crystal; space group; functional; bare plasma frequency ω_pl [eV]
Ba2Ag4AuGe3; P-4m2; ML-DFT-r2SCAN; 3.9